Estimates, from a fitted model

For each compound: ML-estimated formation enthalpy [eV/atom]; ML-estimated highest zone-centre phonon frequency [cm⁻¹]
Rb3H(MoO4)2 -2.1 1437
MoSBr$_{4}$ -0.57 457
InB$_{3}$O$_{6}$ -2.5 1494
Mg$_{3}$O$_{2}$ -2.3 530
InCl$_{3}$ -1.4 309
TaBr$_{4}$ -1.0 279
ScBr$_{3}$ [R$\bar{3}$, no. 148] -2.0 282
Ag$_{3}$P 0.03 259
LiNi$_{2}$S$_{4}$ -0.61 416
Cs$_{3}$Ba$_{2}$I$_{7}$ -2.0 102
EuHg$_{3}$Cl$_{9}$ -1.3 316
Cu$_{2}$O$_{0.7}$P$_{0.3}$ -0.49 598
FeAl3 -0.28 429
PtF2 -1.2 466
GaOF -2.6 763
Ba12P3N5 -0.9 493
Br$_{3}$N 0.20 793
MnMg$_{2}$ 0.03 296
Sc$_{2}$Se$_{3}$ -1.9 284
Al$_{6}$FeNi$_{3}$RhO$_{15}$ -2.5 785
AsRhSe$_{4}$ -0.35 300
Pd$_{2}$Tl -0.30 195
Er$_{3}$AlS$_{6}$ -2.1 429
Pd2C2 0.23 1075